Surrogate-model predictions (not calculations).

Compound, Space group, Theory, E_f [eV per atom]
Zn2AlP5, I-42m, ML-r2SCAN, -0.4
Li4TaN3, Ibca, ML-r2SCAN, -1.0